Predictions of a model fitted to DFT (not first-principles results).

Q: What does ML-DFT (r2SCAN) give for Ir3Ru on an amorphous SiO2 substrate (remark: a learned potential made the glass; this method failed a lab check)?
A: The effective work function is 4.73 eV.

Task: estimate the ML-DFT (r2SCAN) result for crystalline Mg3Hf on amorphous ZrO2 (remark: a learned potential made the glass; this method failed a lab check).
Answer: effective work function 3.49 eV

Task: estimate the ML-DFT (r2SCAN) result for crystalline Ni3Al on an amorphous Al2O3 substrate, with 4.5 O/nm² at the interface (remark: a learned potential made the glass; this method failed a lab check).
Answer: effective work function 5.23 eV

Task: estimate the ML-DFT (r2SCAN) result for PdTi on amorphous ZrO2 (remark: a learned potential made the glass; this method failed a lab check).
Answer: effective work function 3.89 eV

Q: What does ML-DFT (r2SCAN) give for Ru3Zr on amorphous SiO2 (remark: a learned potential made the glass; this method failed a lab check)?
A: The effective work function is 4.07 eV.

Task: estimate the ML-DFT (r2SCAN) result for AgAl on an amorphous ZrO2 substrate (remark: a learned potential made the glass; this method failed a lab check).
Answer: effective work function 3.69 eV

Task: estimate the ML-DFT (r2SCAN) result for TaLa on an amorphous Al2O3 substrate, with 2 O/nm² at the interface (remark: a learned potential made the glass; this method failed a lab check).
Answer: effective work function 3.25 eV

Task: estimate the ML-DFT (r2SCAN) result for AgZr on an amorphous HfO2 substrate (remark: a learned potential made the glass; this method failed a lab check).
Answer: effective work function 3.58 eV

Q: What does ML-DFT (r2SCAN) give for largely disordered PbIn on amorphous ZrO2 with 4.5 O/nm² between them (remark: a learned potential made the glass; this method failed a lab check)?
A: The effective work function is 4.60 eV.

Task: estimate the ML-DFT (r2SCAN) result for Ta3Pt on amorphous ZrO2 (remark: a learned potential made the glass; this method failed a lab check).
Answer: effective work function 3.97 eV

Q: What does ML-DFT (r2SCAN) give for Tc3Pt on an amorphous Al2O3 substrate (remark: a learned potential made the glass; this method failed a lab check)?
A: The effective work function is 4.53 eV.

Q: What does ML-DFT (r2SCAN) give for TiRe on an amorphous HfO2 substrate (remark: a learned potential made the glass; this method failed a lab check)?
A: The effective work function is 3.72 eV.

Q: What does ML-DFT (r2SCAN) give for Al3La on an amorphous ZrO2 substrate, with 2 O/nm² at the interface (remark: a learned potential made the glass; this method failed a lab check)?
A: The effective work function is 3.63 eV.

Task: estimate the ML-DFT (r2SCAN) result for crystalline Ni3Tc on amorphous HfO2 with 2 O/nm² between them (remark: a learned potential made the glass; this method failed a lab check).
Answer: effective work function 4.79 eV

Task: estimate the ML-DFT (r2SCAN) result for largely disordered AlCd on amorphous ZrO2 with 4.5 O/nm² between them (remark: a learned potential made the glass; this method failed a lab check).
Answer: effective work function 3.64 eV

Task: estimate the ML-DFT (r2SCAN) result for MoNi on an amorphous HfO2 substrate (remark: a learned potential made the glass; this method failed a lab check).
Answer: effective work function 4.14 eV

Q: What does ML-DFT (r2SCAN) give for Hf3Cu on amorphous Al2O3 (remark: a learned potential made the glass; this method failed a lab check)?
A: The effective work function is 3.70 eV.

Q: What does ML-DFT (r2SCAN) give for Au3Ti on an amorphous HfSiO4 substrate, with 4.5 O/nm² at the interface (remark: a learned potential made the glass; this method failed a lab check)?
A: The effective work function is 5.10 eV.

Task: estimate the ML-DFT (r2SCAN) result for crystalline BeTiN2 on amorphous Al2O3 (remark: a learned potential made the glass; this method failed a lab check).
Answer: effective work function 4.06 eV

Q: What does ML-DFT (r2SCAN) give for Pt3Lu on an amorphous ZrO2 substrate (remark: a learned potential made the glass; this method failed a lab check)?
A: The effective work function is 4.49 eV.

Q: What does ML-DFT (r2SCAN) give for largely disordered Sc3Os on an amorphous Al2O3 substrate (remark: a learned potential made the glass; this method failed a lab check)?
A: The effective work function is 3.37 eV.

Task: estimate the ML-DFT (r2SCAN) result for CaCd on an amorphous SiO2 substrate (remark: a learned potential made the glass; this method failed a lab check).
Answer: effective work function 3.05 eV

Task: estimate the ML-DFT (r2SCAN) result for NbW on an amorphous HfO2 substrate (remark: a learned potential made the glass; this method failed a lab check).
Answer: effective work function 3.77 eV

Task: estimate the ML-DFT (r2SCAN) result for crystalline MoZrC2 on an amorphous ZrO2 substrate, with 7 O/nm² at the interface (remark: a learned potential made the glass; this method failed a lab check).
Answer: effective work function 3.99 eV

Q: What does ML-DFT (r2SCAN) give for Co3Be on an amorphous ZrO2 substrate, with 4.5 O/nm² at the interface (remark: a learned potential made the glass; this method failed a lab check)?
A: The effective work function is 4.49 eV.

Task: estimate the ML-DFT (r2SCAN) result for CuZn on an amorphous HfSiO4 substrate (remark: a learned potential made the glass; this method failed a lab check).
Answer: effective work function 4.15 eV

Task: estimate the ML-DFT (r2SCAN) result for BiTi on amorphous HfO2 with 4.5 O/nm² between them (remark: a learned potential made the glass; this method failed a lab check).
Answer: effective work function 3.84 eV

Task: estimate the ML-DFT (r2SCAN) result for Cr3Ir on an amorphous Al2O3 substrate (remark: a learned potential made the glass; this method failed a lab check).
Answer: effective work function 4.33 eV

Task: estimate the ML-DFT (r2SCAN) result for crystalline RuAlN2 on an amorphous ZrO2 substrate (remark: a learned potential made the glass; this method failed a lab check).
Answer: effective work function 3.94 eV

Q: What does ML-DFT (r2SCAN) give for crystalline TiN on an amorphous HfO2 substrate (remark: a learned potential made the glass; this method failed a lab check)?
A: The effective work function is 3.67 eV.

Task: estimate the ML-DFT (r2SCAN) result for crystalline HfAlC2 on an amorphous ZrO2 substrate (remark: a learned potential made the glass; this method failed a lab check).
Answer: effective work function 3.71 eV

Task: estimate the ML-DFT (r2SCAN) result for crystalline La on an amorphous ZrO2 substrate, with 7 O/nm² at the interface (remark: a learned potential made the glass; this method failed a lab check).
Answer: effective work function 3.50 eV